Estimated by a model fitted to DFT

Fm-3m YH2(111) on R-3m Pt3Te4(0001) | ML-r²SCAN+rVV10 | work of separation 1.05 J/m^2
cubic PbS(110)/cubic BaSnO3(100) interface | ML-r²SCAN+rVV10 | work of separation 1.11 J/m^2
P63/mmc Mg(10-11) on P63/mmc VP(10-10) | ML-r²SCAN+rVV10 | work of separation 1.96 J/m^2
bcc Li(100)/cubic Mg2Sn(110) interface | ML-r²SCAN+rVV10 (remark: this method failed a lab check: work of separation) | work of separation 1.15 J/m^2
fcc Al(100)/cubic CuI(111)B interface | ML-r²SCAN+rVV10 (remark: this method failed a lab check: work of separation) | work of separation 0.59 J/m^2
Fm-3m Ni(111) on Fm-3m ScB12(111) | ML-r²SCAN+rVV10 | work of separation 5.52 J/m^2
hexagonal NbSe2(0001)/rhombohedral RbYS2(0001) interface | ML-r²SCAN+rVV10 (remark: this method failed a lab check: work of separation) | work of separation 0.33 J/m^2
tetragonal CoPt(001)/orthorhombic W2C(010) interface | ML-r²SCAN+rVV10 | work of separation 5.11 J/m^2
D03 Fe3Al(100)/PbFCl-type LaSF(001) interface | ML-r²SCAN+rVV10 (remark: this method failed a lab check: work of separation) | work of separation 2.01 J/m^2
rhombohedral AgScO2(01-12)/cubic RuSi(110) interface | ML-r²SCAN+rVV10 | work of separation 1.56 J/m^2
bcc W(110)/orthorhombic SrNbO3(101) interface | ML-r²SCAN+rVV10 | work of separation 2.75 J/m^2
tetragonal V5Si3(100)/cubic TlBr(110) interface | ML-r²SCAN+rVV10 (remark: this method failed a lab check: work of separation) | work of separation 1.56 J/m^2
rhombohedral BaGeF6(10-10)/hexagonal MnTe(0001) interface | ML-r²SCAN+rVV10 | work of separation 0.44 J/m^2
Pm-3m Ba3SnO(110) on Fm-3m Mg2Si(110) | ML-r²SCAN+rVV10 (remark: this method failed a lab check: work of separation) | work of separation 0.8 J/m^2
cubic ScF3(110)/tetragonal InGaAs2(100) [zincblende (110)] interface | ML-r²SCAN+rVV10 | work of separation 0.68 J/m^2
P63/mcm Y5Ge3(10-10) on Pbca ZnSb(010) | ML-r²SCAN+rVV10 (remark: this method failed a lab check: work of separation) | work of separation 2.23 J/m^2
Pm-3m Cu3Au(100) on Fm-3m Ag(100) | ML-r²SCAN+rVV10 | work of separation 2.81 J/m^2
hexagonal NiAs(10-11)/chalcopyrite CuAlTe2(110) interface | ML-r²SCAN+rVV10 (remark: this method failed a lab check: work of separation) | work of separation 1.14 J/m^2
orthorhombic ScSi(111)/cubic Mg3NF3(100) interface | ML-r²SCAN+rVV10 (remark: this method failed a lab check: work of separation) | work of separation 0.94 J/m^2
orthorhombic HfSi(110)/scheelite-type CaZnF4(001) interface | ML-r²SCAN+rVV10 (remark: this method failed a lab check: work of separation) | work of separation 1.28 J/m^2
tetragonal CuAl2(101)/cubic BaO(100) interface | ML-r²SCAN+rVV10 (remark: this method failed a lab check: work of separation) | work of separation 1.11 J/m^2
Al-terminated V2AlC(0001)–Ca(001) interface | ML-r²SCAN+rVV10 (remark: this method has passed no lab check, and failed one on pairs that react) | work of separation 1.64 J/m^2
bcc W(100)/fcc Au(100) interface | ML-r²SCAN+rVV10 | work of separation 3.96 J/m^2
Mg(0001) on SiO2(110) (rutile structure) | ML-r²SCAN+rVV10 (remark: this method failed a lab check: a work of adhesion's change between two substrates) | work of separation 1 J/m^2
cubic TaC(100)/bcc Nb(100) interface | ML-r²SCAN+rVV10 | work of separation 5.14 J/m^2
Sr(111) on Si-ended W5Si3(110) (W5Si3 structure) | ML-r²SCAN+rVV10 (remark: this method has passed no lab check, and failed one on pairs that react) | work of separation 1.85 J/m^2
cubic CsHgF3(100)/cubic Li3Sb(100) interface | ML-r²SCAN+rVV10 | work of separation 2.88 J/m^2
antiperovskite Ti3InN(100)/rhombohedral NaInSe2(01-12) interface | ML-r²SCAN+rVV10 (remark: this method failed a lab check: work of separation) | work of separation 2.18 J/m^2
AuCu3-type TmIn3(111)/bcc Nb(100) interface | ML-r²SCAN+rVV10 | work of separation 2.82 J/m^2
trigonal TiSe2(0001)/monoclinic CuAl(001) interface | ML-r²SCAN+rVV10 | work of separation 1.18 J/m^2
Pm-3n V3Sb(111) on Pnma SrZnO2(001) | ML-r²SCAN+rVV10 (remark: this method failed a lab check: work of separation) | work of separation 2.55 J/m^2
tetragonal NbTe4(111)/bcc W(110) interface | ML-r²SCAN+rVV10 | work of separation 2.58 J/m^2